Q: What does ML-DFT-r2SCAN give for the (112) NbAuB surface [Cmcm]?
A: The work function is 4.5 eV.